Estimates for ideal, clean interfaces

Calculations on Pmmn Ag3Sn(021) deposited on Imma BaAg2(011) with surrogate r²SCAN+rVV10 yield a work of separation per unit area of 1.35 J/m².

With surrogate r²SCAN+rVV10, we obtain for Cu3Au(111) on PbO(001) (litharge structure) (remark: this method failed a lab check: a work of adhesion's change between two substrates) an interface separation energy of 0.87 J/m².